Sr4Ge2F in I4/mmm, #139
functional: ML-r2SCAN
spectral reflectance R(λ) at 650 nm: 30.4 %